Estimates, from a fitted model

compound | ML-estimated highest optical phonon frequency [wavenumbers]
FeY3S6: 374
Mg2GeS4: 440
La4Ba3Ge2O13: 719
In0.2Sn0.4Te0.6Pb0.4S0.4: 204
Fe0.99Ga0.01I3O9 [P6_3, No. 173]: 848
Hf1.38Co0.62O4 [Pbcn, No. 60]: 790
Er0.3Tb1.7O3: 607
AgPCO: 1948
NaAg3Ru1.6Ti0.4O6: 698
LiLa0.71Er0.29W2O8: 937
Zr2Er2O7: 786
ordered RbTe0.5S1.5 [P2_1/c, No. 14]: 386
CrNa3O8: 953
CsTa(GeO3)3: 990
NaHCl2: 1445
NdEuS3: 304